Machine-learning estimates, not calculations

Q: What does estimated r2SCAN+rVV10 give for P4/mmm MnPt(001) on Pm-3m LaCd(111)?
A: The work of separation is 2.7 J/m2.

Q: What does estimated r2SCAN+rVV10 give for Pm-3m Po(100) on P6/mmm NbAu2(10-11)?
A: The work of separation is 1.5 J/m2.

Task: estimate the estimated r2SCAN+rVV10 result for the Ni3N(11-21)/NbSi2(0001) interface.
Answer: work of separation 4.2 J/m2

Q: What does estimated r2SCAN+rVV10 give for the Pd16S7(110)/InTe(110) interface?
A: The work of separation is 1.9 J/m2.

Task: estimate the estimated r2SCAN+rVV10 result for the Na(110)/Ti2C(100) interface.
Answer: work of separation 1 J/m2

Q: What does estimated r2SCAN+rVV10 give for the CuAl(11-2)/AlF3(11-20) interface (remark: this method failed a lab check: work of separation)?
A: The work of separation is 0.5 J/m2.

Task: estimate the estimated r2SCAN+rVV10 result for the Pt3Te4(0001)/MgB2(10-10) interface.
Answer: work of separation 1.4 J/m2

Task: estimate the estimated r2SCAN+rVV10 result for the Al(100)/β-W(110) interface.
Answer: work of separation 5 J/m2

Q: What does estimated r2SCAN+rVV10 give for the ZnSnF6(11-20)/NaScO2(0001) interface?
A: The work of separation is 0.8 J/m2.

Q: What does estimated r2SCAN+rVV10 give for the GaSb(110)/CdSnAs2(101) interface?
A: The work of separation is 0.7 J/m2.

Q: What does estimated r2SCAN+rVV10 give for a Li(110)/CaMoO4(112) stack (remark: this method failed a lab check: a work of adhesion's change between two substrates)?
A: The work of separation is 1.3 J/m2.

Q: What does estimated r2SCAN+rVV10 give for the NiMnSb(110)/Ni3Se2(10-11) interface?
A: The work of separation is 1.5 J/m2.